These calculated values have been blurred a little, so none is exact

Within approximate HSE06, interstitial N next to interstitial O in 4H-SiC (P63mc) (remark: N_i–O_i can rearrange into a lower defect; the host may rearrange around N_i–O_i(+1); N_i can rearrange into a lower defect) is found to have a stabilization energy of the pair in N_i(+1) + O_i(0) → N_i–O_i(+1) of 2.27 eV.